Estimates, from a fitted model

ML-estimated room-temperature thermal conductivity [W/(m K)]
AgGe4LiMnO10, 2.34
Bi3Cl9CsI3Rb2, 0.311
Br4Co4O4Si, 2.50
Li3NbSe2.63S1.37, 1.82
Al2As2O9Rb2, 2.21
Zn2SiTe4, 2.31
KScW2O8, 2.86
AlO4V, 4.45